Machine-learning estimates, not calculations

ML-predicted r2SCAN gives the +2 state of O_Si with a neighbouring V_Si in SiC (P63mc) (4H) a migration barrier of 7.21 eV.